These calculated values have been blurred a little, so none is exact.

For Te in place of As at the interface of Al0.25Ga0.75As on GaAs(001) (1.56×10¹⁴ per cm²), we find the approximate HSE06 partition energy E_part (in Al0.25Ga0.75As − in GaAs) to be -0.1 eV.
The approximate HSE06 prediction for the metastable charge-state transition level (7+/6+) under the CBM of the C_{O}-Va_{O} complex in monoclinic HfO2 (remark: C_O–v_O(+6) may not be converged) is 5.2 eV.
The approximate HSE06 number for the binding energy Eb (energy cost of separating the pair) for Fermi level at the conduction band minimum of the P_{C}-Va_{Si} complex in 4H-CSi (P6_3mc, hexagonal) (remark: P_C–v_Si can rearrange into a lower defect; v_Si(-4) may not be converged; v_Si can rearrange into a lower defect) is 4.21 eV.
Based on approximate r²SCAN, the charge-state transition level (2+/0) referenced to the VBM for the Sr_{Hf}-Sr_{Hf} complex in ferroelectric orthorhombic HfO2 (remark: the host may rearrange around Sr_Hf–Sr_Hf(+2)) is estimated at 0.1 eV.
Approximate HSE06 metastable charge-state transition level (1-/2-) under the CBM for the B_{Si}-Na_{i} complex in alpha-quartz O2Si (remark: the host may rearrange around B_Si–Na_i(-2); some electrons of B_Si–Na_i(-2) may be the host's own): about 1.0 eV.
Result for the Al_{Hf}-Ti_{Hf} complex in HfZrO4 (hafnium zirconium oxide) (Pc, monoclinic, ordered alloy phase) (remark: Al_Hf–Ti_Hf can rearrange into a lower defect), approximate HSE06 level, binding energy Eb (energy cost of separating the pair) for neutral pair from neutral constituents: 0.0 eV.
Q: What is the approximate r²SCAN solute segregation energy ΔE_seg referenced to a bulk-like site in Si for Be replacing Ge or Si at the interface between Si0.75Ge0.25 and the Si(001) substrate (incorporated dose: 1.69x10^14 at/cm2) (remark: the alloy is an ordered stand-in)? A: about -0.34 eV.
With exchange and correlation described by approximate HSE06, the binding energy Eb (energy cost of separating the pair) for neutral pair from neutral constituents for the Al_{Hf}-N_{O} complex in HfZrO4 (hafnium zirconium oxide) (Pc, monoclinic, ordered alloy phase) is about 1.78 eV.
